* In0.125Al0.5625Ga0.3125As/GaSb0.75As0.25 heterojunction on In0.375Ga0.625As(001): ML-HSE06 + SOC (remark: this method failed a lab check) valence band offset of In0.125Al0.5625Ga0.3125As with respect to GaAs0.25Sb0.75 -0.96 eV
* Ge0.78125Si0.21875/Ge0.09375Si0.90625 heterojunction on Si(001): ML-HSE06 + SOC (remark: this method failed a lab check) valence band offset of Si0.21875Ge0.78125 with respect to Si0.90625Ge0.09375 0.72 eV
* In0.6875Al0.3125As/AlSb on GaSb(001): ML-HSE06 + SOC (remark: this method failed a lab check) valence band offset of In0.6875Al0.3125As with respect to AlSb -0.27 eV
* Ga0.4375In0.5625P/In0.1875Ga0.8125As0.3125P0.6875 heterojunction on InP(001): ML-HSE06 + SOC (remark: this method failed a lab check) valence band offset of In0.5625Ga0.4375P with respect to In0.1875Ga0.8125As0.3125P0.6875 -0.25 eV
* Al0.6875In0.3125P/Al0.75In0.25As heterojunction on GaAs(001): ML-HSE06 + SOC (remark: this method failed a lab check) valence band offset of In0.3125Al0.6875P with respect to In0.25Al0.75As -0.51 eV
* Al0.75In0.25P/GaP0.125As0.875 heterojunction on Al0.4375Ga0.5625As(001): ML-HSE06 + SOC (remark: this method failed a lab check) valence band offset of In0.25Al0.75P with respect to GaAs0.875P0.125 -0.79 eV
* In0.3125Al0.6875As0.5Sb0.5/InAs heterojunction on AlSb(001): ML-HSE06 + SOC (remark: this method failed a lab check) valence band offset of In0.3125Al0.6875As0.5Sb0.5 with respect to InAs 0.09 eV
* Ga0.6875In0.3125P/Ge heterojunction on Si0.125Ge0.875(001): ML-HSE06 + SOC (remark: this method failed a lab check) valence band offset of In0.3125Ga0.6875P with respect to Ge -0.93 eV
* Zn0.0625Mg0.9375S0.5625Se0.4375/AlSb0.5As0.5 heterojunction on InP(001): ML-HSE06 + SOC (remark: this method failed a lab check) valence band offset of Zn0.0625Mg0.9375S0.5625Se0.4375 with respect to AlAs0.5Sb0.5 -2.10 eV
* Si0.25Ge0.75/Si0.71875Ge0.28125 on Si0.375Ge0.625(001): ML-HSE06 + SOC (remark: this method failed a lab check) valence band offset of Si0.25Ge0.75 with respect to Si0.71875Ge0.28125 0.33 eV
* In0.0625Al0.6875Ga0.25Sb/Zn0.625Mg0.375Se0.1875Te0.8125 heterojunction on GaP0.375Sb0.625(001): ML-HSE06 + SOC (remark: this method failed a lab check) valence band offset of In0.0625Al0.6875Ga0.25Sb with respect to Zn0.625Mg0.375Se0.1875Te0.8125 0.98 eV
* GaSb/Al0.9375Ga0.0625Sb on AlSb(001): ML-HSE06 + SOC (remark: this method failed a lab check) valence band offset of GaSb with respect to Al0.9375Ga0.0625Sb 0.48 eV
* Al0.375Ga0.625Sb/InAs0.9375Sb0.0625 on GaSb(001): ML-HSE06 + SOC (remark: this method failed a lab check) valence band offset of Al0.375Ga0.625Sb with respect to InAs0.9375Sb0.0625 0.36 eV
* Al0.8125In0.1875N/Ga0.8125In0.1875N heterojunction on In0.125Ga0.875N(0001): ML-HSE06 + SOC (remark: this method failed a lab check) valence band offset of In0.1875Al0.8125N with respect to In0.1875Ga0.8125N -0.44 eV
* GaSb0.625As0.375/Al0.75In0.25As heterojunction on GaAs(001): ML-HSE06 + SOC (remark: this method failed a lab check) valence band offset of GaAs0.375Sb0.625 with respect to In0.25Al0.75As 1.14 eV
* In0.875Al0.125As0.625P0.375/InP heterojunction on InSb(001): ML-HSE06 + SOC (remark: this method failed a lab check) valence band offset of In0.875Al0.125As0.625P0.375 with respect to InP 0.11 eV
* In0.8125Al0.1875As0.5P0.5/InP heterojunction on AlP(001): ML-HSE06 + SOC (remark: this method failed a lab check) valence band offset of In0.8125Al0.1875As0.5P0.5 with respect to InP 0.21 eV
* GaSb0.3125As0.6875/In0.125Al0.625Ga0.25As heterojunction on GaAs(001): ML-HSE06 + SOC (remark: this method failed a lab check) valence band offset of GaAs0.6875Sb0.3125 with respect to In0.125Al0.625Ga0.25As 0.79 eV
* Ga0.8125Al0.1875N/Ga0.625In0.375N heterojunction on GaN(10−10): ML-HSE06 + SOC (remark: this method failed a lab check) valence band offset of Al0.1875Ga0.8125N with respect to In0.375Ga0.625N -0.46 eV
* Ge0.875Si0.125/Al0.75In0.25P heterojunction on GaAs(001): ML-HSE06 + SOC (remark: this method failed a lab check) valence band offset of Si0.125Ge0.875 with respect to In0.25Al0.75P 1.35 eV
* In0.9375Al0.0625As0.9375Sb0.0625/GaSb0.3125As0.6875 heterojunction on GaSb(001): ML-HSE06 + SOC (remark: this method failed a lab check) valence band offset of In0.9375Al0.0625As0.9375Sb0.0625 with respect to GaAs0.6875Sb0.3125 -0.41 eV
* MgSe/Mg0.8125Zn0.1875Se heterojunction on GaAs(001): ML-HSE06 + SOC (remark: this method failed a lab check) valence band offset of MgSe with respect to Zn0.1875Mg0.8125Se -0.18 eV
* Ge0.5625Si0.4375/GaAs heterojunction on GaP(001): ML-HSE06 + SOC (remark: this method failed a lab check) valence band offset of Si0.4375Ge0.5625 with respect to GaAs 0.14 eV
* In0.25Al0.5625Ga0.1875As0.5Sb0.5/GaSb on InP(001): ML-HSE06 + SOC (remark: this method failed a lab check) valence band offset of In0.25Al0.5625Ga0.1875As0.5Sb0.5 with respect to GaSb -0.65 eV
* In0.3125Ga0.6875As0.75Sb0.25/Cd0.4375Hg0.5625S heterojunction on InP(001): ML-HSE06 + SOC (remark: this method failed a lab check) valence band offset of In0.3125Ga0.6875As0.75Sb0.25 with respect to Hg0.5625Cd0.4375S 1.07 eV
* Cd0.0625Zn0.9375Se/Cd0.4375Zn0.5625S heterojunction on Zn0.25Mg0.75S(001): ML-HSE06 + SOC (remark: this method failed a lab check) valence band offset of Zn0.9375Cd0.0625Se with respect to Zn0.5625Cd0.4375S 0.72 eV
* Hg0.3125Mg0.6875S0.75Se0.1875Te0.0625/Al0.4375Ga0.5625As0.0625Sb0.9375 on InP(001): ML-HSE06 + SOC (remark: this method failed a lab check) valence band offset of Hg0.3125Mg0.6875S0.75Se0.1875Te0.0625 with respect to Al0.4375Ga0.5625As0.0625Sb0.9375 -1.84 eV
* Si0.34375Sn0.65625/Si0.8125Ge0.1875 on Si(001): ML-HSE06 + SOC (remark: this method failed a lab check) valence band offset of Si0.34375Sn0.65625 with respect to Si0.8125Ge0.1875 1.03 eV
* Ga0.6875Al0.3125N/Zn0.625Mg0.375O heterojunction on ZnO(0001): ML-HSE06 + SOC (remark: this method failed a lab check) valence band offset of Al0.3125Ga0.6875N with respect to Mg0.375Zn0.625O 0.15 eV
* InP0.5625As0.4375/In0.125Al0.875As0.1875Sb0.8125 heterojunction on GaSb(001): ML-HSE06 + SOC (remark: this method failed a lab check) valence band offset of InAs0.4375P0.5625 with respect to In0.125Al0.875As0.1875Sb0.8125 -0.29 eV
* Ga0.75In0.25As/Zn0.375Mg0.625Se0.75Te0.25 heterojunction on InP(001): ML-HSE06 + SOC (remark: this method failed a lab check) valence band offset of In0.25Ga0.75As with respect to Zn0.375Mg0.625Se0.75Te0.25 1.01 eV
* In0.125Al0.3125Ga0.5625N/GaN heterojunction on AlN(0001): ML-HSE06 + SOC (remark: this method failed a lab check) valence band offset of In0.125Al0.3125Ga0.5625N with respect to GaN -0.04 eV